ML-estimated coefficient of thermal expansion (CaSr₃Ti₃.₆V₀.₄O₁₂): 12.5 10⁻⁶/K